Neither calculated nor measured, every value below is a machine-learned model's estimate of what the named method would find. Some random noise has been added.

Applied to the nearest-neighbour configuration of Li occupying one Ge site and one Na atom in place of a host Ge atom in Ge (Fd-3m), ML-predicted HSE06 gives the defect binding energy (pair and separate parts all uncharged, positive means bound) as 2.1 eV.
The ML-predicted HSE06 result for the defect-defect binding energy of the nearest-neighbour pair of a single Br atom replacing Si and Fe substituting for Si in SiGe (F-43m) (remark: all defects neutral) is 1.81 eV.
If you need the pair binding strength (energy by which the neutral pair lies below its separate neutral constituents) for SiGe, ordered as zinc blende (the real alloy is random) containing Sc at an interstitial site and As on the Ge sublattice as nearest neighbours, ML-predicted HSE06 gives 0.64 eV.
Within the ML-predicted HSE06 approximation, the association energy (energy released on pairing, with all species neutral) for the Cd-on-Si substitution and the B interstitial in adjacent positions in the SiGe lattice takes the value about 1.55 eV.
If you need the neutral-state binding energy for the V_Ge defect in the first coordination shell of Se on the Si sublattice in SiGe, ML-predicted HSE06 gives about 1.9 eV.
For the 1NN complex of an extra Ti atom between lattice sites with Mg on the Ge sublattice in Ge (remark: all defects neutral), the pairwise binding energy at the ML-predicted HSE06 level of theory is 1.9 eV.
If ML-predicted HSE06 is used for a complex of the Se_Si substitutional defect and the Ru interstitial at nearest-neighbour separation in Si, the resulting binding energy (cost of moving the two defects far apart, all species neutral) is about 0.5 eV.
The ML-predicted HSE06 prediction for the neutral-pair binding energy of SiGe, ordered as zinc blende (the real alloy is random) with La occupying one Si site sitting right next to a single Br atom replacing Ge is 3.4 eV.
Property: neutral complex binding energy; system: a defect pair in SiGe, ordered as zinc blende (the real alloy is random) with Sr on the Si sublattice next to W substituting for Ge; ML-predicted HSE06 value: 2.01 eV.
For a system consisting of an extra Mo atom between lattice sites attached to the vacancy-centred As2V cluster in silicon (remark: all defects neutral), the ML-predicted HSE06 interstitial trapping energy is about 2.1 eV.
The ML-predicted HSE06 functional places the pair binding energy (neutral charge states, negative if unbound) for substitutional Sc on the Ge site with substitutional Br on the Ge site as its nearest neighbour in SiGe at 1.2 eV.
Note on the defect in germanium made by adding one Au atom in an interstitial position to the Te4V complex (remark: all defects neutral): interstitial-to-cluster binding energy with ML-predicted HSE06 is 1.29 eV.
For the total association energy (energy released when the vacancy and all dopants come together, all species neutral) for a vacancy decorated with one Ga and one P on adjacent substitutional sites in Si, the ML-predicted HSE06 value is 2.9 eV.
Within ML-predicted HSE06, the capture energy (drop in energy on adding one neutral interstitial to the neutral cluster) for a cluster of one C substituted next to a vacancy in Si (Fd-3m) with a single Al interstitial attached comes to 6.4 eV.
ML-predicted HSE06 predicts the incremental interstitial binding energy for the defect in germanium made by adding a single Zr interstitial to a complex of one vacancy and three Zn on adjoining lattice sites (remark: all defects neutral) to be 2.4 eV.
What does ML-predicted HSE06 give for the neutral-state binding energy of H at a site normally held by Ge directly beside the Ti interstitial in Ge (Fd-3m)? 2.6 eV.
